These calculated values have been blurred a little, so none is exact.

The value we adopt for the approximate hybrid DFT (HSE06) transition level above valence band (+2/0) of the H_i–O_N pair in beta-silicon nitride (#176) (remark: the host may rearrange around O_N–H_i(0)) is 1.8 eV.
The approximate hybrid DFT (HSE06) value of the binding energy (positive if they attract) (C_O(+1) + Hf_Si(0) → C_O–Hf_Si(+1)) for the Hf_Si–C_O pair in quartz (silica) (#154) (remark: C_O–Hf_Si(+1) may not be converged; the host may rearrange around C_O–Hf_Si(+1)) is 0.59 eV.
For In hopping between interstitial positions in ZnSe (zinc selenide) (q=+1), the approximate hybrid DFT (HSE06) migration barrier (in all three dimensions) is 0.46 eV.
What does approximate r2SCAN+rVV10 with HSE06 band edges give for the valence offset (film less substrate) of pyrochlore La2Sn2O7 (100) with a tetragonal BiOCl (001) overlayer? about -0.1 eV.
Based on approximate hybrid DFT (HSE06), the migration barrier (in all three dimensions) for Zr migration by the vacancy mechanism in Y2O3 (Ia-3, bixbyite, on Y's site, paired with a vacancy of Y, charge -2) is estimated at 3.5 eV.
In the case of the Si_Hf–La_Hf pair in HfSiO4 (hafnium silicate) (#141), the transition level above valence band (-2/-3) from approximate DFT (r2SCAN) is about 5.4 eV.
With approximate DFT (r2SCAN), the segregation energy (from the interior of Si0.5Ge0.5) for Li in an interfacial interstitial site of the Si0.5Ge0.5/Ge(001) heterostructure (1.55×10¹⁴ cm⁻²) (remark: the alloy is an ordered stand-in) is 0.17 eV.
For P in place of As at the interface of Al0.5Ga0.5As on GaAs(001) (1.56×10¹⁴ per cm²), approximate DFT (r2SCAN) gives the energy relative to the main interface site (in place of As, in the second atomic layer of Al0.5Ga0.5As) as -0.03 eV.
Q: What is the approximate r2SCAN with HSE06 band edges hole barrier for InGaP2 (110) covered by Zr (remark: this method failed a lab check: a barrier's change between two contacts on one III–V crystal; this method failed a lab check: a barrier's change between two nitrides or other such compounds on Si or Ge)? A: 0.4 eV.
